Properties predicted by machine learning for materials that may not exist (not calculations)

## SrMnGe [P4/nmm]
ML-HSE06 results
optical dielectric constant: 15

## NaCo2N2 [P-3m1, no. 164]
ML-r²SCAN results
predicted E_g: 0.0 eV

## Se11Na12O2 [P-1]
ML-r2SCAN+rVV10 results
effective mass of a hole (m*_h): 2.9 m_0

## alpha-Cr, single silicon impurity atom
ML-r²SCAN results
heat of solution ΔH_sol from the pure element: -0.5 eV

## RbLiBi2Te2Se2 [C2], (011) surface
ML-r2SCAN+rVV10 results
surface energy σ: 0.4 J/m^2

## MgGeP2 [I-42d], Ge on P's site
ML-DD-RSH-CAM results
remark: further charges may be stable
ε(0/1−) − E_v: 1.2 eV

## amorphous Si92La8 oxynitride with 5% N
ML-r²SCAN results
remark: a learned potential made the glass
formation energy per atom (ΔE_f): -2.9 eV per atom

## KNa3Li4(O2)4 [I4/m]
ML-r²SCAN results
effective mass of a hole (m*_h): 5 m_0